In place of calculations or measurements, all entries below give a machine-learned model's estimate of what the named method would yield. Some random noise has been added.

For a platinum-on-zinc substitution paired with interstitial titanium in zinc-blende ZnSe, the ML-hybrid DFT (HSE06) association energy (neutral defects, > 0 is attractive) is about 3.0 eV.
The binding energy of the added interstitial obtained with ML-hybrid DFT (HSE06) for an interstitial Cl atom held at the vacancy-dopant cluster Si3V in germanium (remark: all defects neutral) is 2.94 eV.
The entry for the H interstitial placed at the PdSn3 (relaxed from COD 1536193)-on-silicon (110) interface (remark: an idealized interface) records the ML-DFT (r2SCAN) bulk-to-interface transfer energy (dopant energy at the best interface site minus that in the semiconductor) as -0.9 eV.
ML-hybrid DFT (HSE06) pair binding energy (neutral defects, isolated defects minus complex) for interstitial Al next to interstitial Mn in diamond cubic Si (Fd-3m): 1.11 eV.
The interface segregation energy for a single Ta interstitial at the interface of dizirconium silicide (relaxed from COD 2310931) on germanium (111) (remark: an idealized interface), according to ML-DFT (r2SCAN), is about -4.1 eV.
With ML-hybrid DFT (HSE06), the complex binding energy (positive if bound) for neutral pair from neutral constituents for the In_Ge–H_Ge center in α-Ge is 1.24 eV.
The binding energy (positive if they attract) (between neutral defects) that ML-hybrid DFT (HSE06) assigns to vanadium at an interstitial site next to nitrogen at an interstitial site in cubic BAs (F-43m) is 2.1 eV.
For the pairing energy (positive means attraction) for neutral defects of the N-Li pair (N_i–Li_i) in indium gallium zinc oxide (InGaZnO4) (P2/m, ordered alloy), ML-hybrid DFT (HSE06) yields 2.5 eV.
In the case of the N interstitial at an interface site in the titanium diboride/silicon (111) stack (remark: an idealized interface), the segregation energy (final minus initial energy as the dopant leaves the semiconductor interior for the best interface site) from ML-DFT (r2SCAN) is about -2.2 eV.
With exchange and correlation described by ML-r2SCAN+rVV10, the interfacial work of separation for the rhodium (111)/lithium phosphate (110) interface after the addition of 2.6 B atoms per square nanometre (remark: this method failed a lab check: a work of adhesion's change between two substrates) is 0.6 J/m^2.
[ML-hybrid DFT (HSE06)] The binding energy (positive if they attract) (between neutral defects) for a complex of Ta at a substitutional site and an interstitial N atom in Si is about 2.74 eV.
Property: energy of segregation (dopant at the optimal interface site minus dopant in the semiconductor); system: Mo at an interstitial site placed at the Zr5Ge3-on-silicon (100) interface (remark: an idealized interface); ML-DFT (r2SCAN) value: -3.0 eV.
